Estimates, from a fitted model

Columns: ML-estimated bulk modulus [GPa]; ML-estimated Debye temperature θ_D [K]; ML-estimated average atomic volume [Å³ per atom]; ML-estimated shear modulus [GPa]
Rb3HgCl5: 14, 130, 32.3, 5.7
LaAlCo4: 110, 310, 15.01, 42
Ca0.9Sr0.1Mn7O12: 190, 580, 10.02, 75
Ga2GeO5: 130, 520, 11.76, 66
orthorhombic Ag2S3 (#36): 32, 180, 21.2, 11
BaIn2Mg2N4: 100, 400, 14.98, 60
Rb2MnBr4: 16, 140, 35.1, 7.5
CsBr3 (Pnma): 7.3, 98, 38.3, 3.7
SrMgRu2Se6: 68, 230, 21.4, 28
Ge2Sm2IrO9: 150, 410, 12.67, 58
CeCo4P12: 150, 620, 14.19, 110
La14O20(WO4): 120, 370, 16.78, 50
Pd0.05Ir0.95: 340, 400, 14.17, 190
Na0.7CoO1.94S0.06: 100, 420, 10.82, 44
Ta2Zn4O9: 150, 390, 11.49, 55
MnB3: 230, 960, 7.57, 180
hexagonal Hf0.87Ta0.13 (#194): 110, 200, 21.8, 49
KH4As: 10, 240, 16.09, 7.4
Ca3BeB6O13: 90, 590, 10.38, 46
Tb2Co12Ge7: 160, 410, 13.53, 77
V2Co12P7: 200, 480, 11.28, 100
tetragonal SrSc2O4 (#88): 150, 570, 12.75, 80
Ti2MnMo2C3: 240, 610, 11.15, 140
Nb2N0.74O0.26: 250, 440, 13.54, 120
V0.75Ti0.25C0.88: 260, 910, 9.75, 200
ZnS6O13: 19, 270, 14.83, 12
Ca3P2S8: 41, 310, 22.7, 20
rhombohedral Co17N3Sm2 (#166): 170, 370, 11.99, 68
Fe0.88Mn0.12: 140, 440, 12.05, 77
Nb0.16W0.84B: 340, 580, 10.36, 220
Sc2Sn2O7: 210, 600, 11.59, 100
Lu0.1Ti0.9C0.98: 230, 820, 10.93, 180